ML estimates (not simulated directly):

According to ML-r2SCAN+rVV10, LaSb (100) (Fm-3m) deposited on MoSe$_2$ (0001) (P6$_3$/mmc) (remark: this method failed a lab check) has a work of separation per unit area of 0.41 J/m2. According to ML-r2SCAN+U, MgMoF6 (R-3) has a conduction-band effective mass of 25.5 m₀. According to ML-r2SCAN, Ga$_2$PO$_2$ (No. 139) has a plasma energy of 4.96 eV. At the ML-r2SCAN level, V$_4$Mo$_2$Al$_3$ (No. 74) shows an estimated band-gap energy of 0.00 eV.